Surrogate-model predictions

Calculations on monoclinic NbSb₂(001) on hexagonal MoP(0001) with ML-r²SCAN+rVV10 yield an ideal work of separation of 3.96 J m-2.